Surrogate-model predictions

Au(111) on Na(111); surrogate r²SCAN+rVV10; interfacial work of separation: 1.58 J m⁻²
Nb(110)/KMgF₃(110) interface; surrogate r²SCAN+rVV10 (remark: this method failed a lab check: a work of adhesion's change between two substrates); interfacial work of separation: 0.74 J m⁻²
Ta(110)/NbC(001) interface; surrogate r²SCAN+rVV10 (remark: this method has passed no lab check, and failed one on pairs that react); interfacial work of separation: 3.94 J m⁻²
Pb(001) on GeO2(101) (rutile structure); surrogate r²SCAN+rVV10 (remark: this method failed a lab check: a work of adhesion's change between two substrates); interfacial work of separation: 0.7 J m⁻²
MgCu₂(110) on LiPd(0001); surrogate r²SCAN+rVV10; interfacial work of separation: 2.89 J m⁻²
Nb₅Te₄(100) on GaGeTe(0001); surrogate r²SCAN+rVV10 (remark: this method failed a lab check: work of separation); interfacial work of separation: 0.2 J m⁻²
BaCO₃(100) on LiO(0001); surrogate r²SCAN+rVV10; interfacial work of separation: 0.59 J m⁻²
Ce(111)/LaScO₃(010) interface; surrogate r²SCAN+rVV10 (remark: this method failed a lab check: a work of adhesion's change between two substrates); interfacial work of separation: 2 J m⁻²
P63/mmc Ho(10-10) on R-3m RbDyO2(10-14); surrogate r²SCAN+rVV10 (remark: this method failed a lab check: work of separation); interfacial work of separation: 1.52 J m⁻²
ScAlN₂(110) [wurtzite (10-10)] on rhombohedral GeTe(112̄0); surrogate r²SCAN+rVV10; interfacial work of separation: 1.06 J m⁻²
CuAl₂(110) on LaSeF(0001); surrogate r²SCAN+rVV10 (remark: this method failed a lab check: work of separation); interfacial work of separation: 1.12 J m⁻²
CsO(011) on CaF₂(110); surrogate r²SCAN+rVV10; interfacial work of separation: 0.29 J m⁻²
CuPd(110)/NbSi₂(0001) interface; surrogate r²SCAN+rVV10 (remark: this method has passed no lab check, and failed one on pairs that react); interfacial work of separation: 3.98 J m⁻²
NbAu₂(101̄1) on Cu₁₅Si₄(110); surrogate r²SCAN+rVV10; interfacial work of separation: 3.12 J m⁻²
I4/mcm CuAl2(101) on Pmmn Ag3Sn(001); surrogate r²SCAN+rVV10; interfacial work of separation: 1.91 J m⁻²
Cmc21 MoP2(010) on P6/mmm HfB2(10-11); surrogate r²SCAN+rVV10; interfacial work of separation: 2.12 J m⁻²